{"formula": "monoclinic Zr₂Ti₂C₃", "sg": "C2/m", "case": "(001)-oriented surface", "xc": "ML-RPBE", "H adsorption energy (RPBE) [eV]": -1.2}
{"formula": "Mg2RuPO6", "sg": "R3", "xc": "ML-r2SCAN+U", "remark": "without LO-TO splitting", "highest phonon wavenumber at q = 0 (without LO–TO splitting) [cm^-1]": 867}